Machine-learning estimates, not calculations

Within ML-predicted r2SCAN+rVV10, a Mg₂Ge(111)/GeSe(001) stack is found to have a work of separation of 0.5 J/m².
a Cr₅B₃(112)/LiCoO₂(0001) stack was studied in ML-predicted r2SCAN+rVV10 (remark: this method failed a lab check: work of separation), where its work of separation equals 1.2 J/m².
a Ta₂B(101)/ZrC(100) stack was studied in ML-predicted r2SCAN+rVV10, where its work of separation equals 3.3 J/m².
Within ML-predicted r2SCAN+rVV10, a CoF₂(100)/SrTe(100) stack is found to have a work of separation of 0.9 J/m².
Within ML-predicted r2SCAN+rVV10, a Ca₂Si(100)/LiNbO₂(0001) stack is found to have a work of separation of 1.4 J/m².
an Ir(111)/KLaS₂(101̄4) stack was studied in ML-predicted r2SCAN+rVV10 (remark: this method failed a lab check: work of separation), where its work of separation equals 1.4 J/m².
Within ML-predicted r2SCAN+rVV10, the TaN(110) (rock salt structure)–Sr(001) interface (remark: this method has passed no lab check, and failed one on pairs that react) is found to have a work of separation of 2.5 J/m².
Within ML-predicted r2SCAN+rVV10, the VSi₂(0001) (C40 type)–Be(0001) interface (remark: this method has passed no lab check, and failed one on pairs that react) is found to have a work of separation of 2.9 J/m².